Output of a DFT surrogate for possibly hypothetical materials:

crystal & theory & free energy of segregation to grain boundaries [eV] \\
\hline
Ga impurity in Ti at T = 550 K & ML-r2SCAN meta-GGA & -0.2 \\
Cd in Cu at 500 K & ML-r2SCAN meta-GGA & -0.5 \\
H impurity in W at T = 450 K & ML-r2SCAN meta-GGA & -1.5 \\
Ca impurity in Ru at T = 650 K & ML-r2SCAN meta-GGA & -1.1 \\
O in Ag at 450 K & ML-r2SCAN meta-GGA & -0.4 \\
Li impurity in Au at T = 450 K & ML-r2SCAN meta-GGA & -0.1 \\
Sn impurity in W at T = 750 K & ML-r2SCAN meta-GGA & -1.5 \\
Se in Al at 400 K & ML-r2SCAN meta-GGA & -0.9 \\